InMoHf2 [Fm-3m] by ML-r²SCAN+rVV10 -> elastic modulus 141 GPa
Ti2Ag3LiSe6 [Cm] by ML-r²SCAN+rVV10 -> elastic modulus 47 GPa
Ti8C4O3N [R-3m] by ML-r2SCAN -> elastic modulus 413 GPa
ordered MgTe0.25Se0.75 [R3m] by ML-r²SCAN+rVV10 -> elastic modulus 43 GPa
Ni4Fe3H [I4/mmm] by ML-r2SCAN -> elastic modulus 227 GPa
Rh2LaP [Cmcm] by ML-r2SCAN -> elastic modulus 153 GPa
Ta4SrTl2Si4O20 [P-31m] by ML-r²SCAN+rVV10 -> elastic modulus 112 GPa
ZrSrRbTe [P4/mmm] by ML-r2SCAN -> elastic modulus 29 GPa
ScLuRb2O4 [P-31m] by ML-r²SCAN+rVV10 -> elastic modulus 156 GPa
CuPdCo2H6 [Fm-3m] by ML-PBEsol -> elastic modulus 137 GPa
Ni2Nb3Hf2 [C2/m] by ML-r2SCAN -> elastic modulus 141 GPa
Ca3Mg2P4PdRh [Cm] by ML-r2SCAN -> elastic modulus 101 GPa
CdSe [Pnma] by ML-r²SCAN+rVV10 -> elastic modulus 34 GPa
Bi3Zr3Se8 [P-1] by ML-r2SCAN -> elastic modulus 33 GPa
Au3Pt8Ni2Ga6Sr [P-4m2] by ML-r2SCAN -> elastic modulus 127 GPa
Al2Mg3P4 [P-42m] by ML-r2SCAN -> elastic modulus 92 GPa